Surrogate-model predictions

α-Al2O3, Cl on O's site next to interstitial O
functional: estimated HSE06
binding energy of the +2 complex: -0.07 eV